Estimated by a model fitted to DFT

TiO2 [P42/mnm], P migration by the interstitial mechanism, rutile, charge +3 / ML-DFT-HSE06 / migration barrier 1.3 eV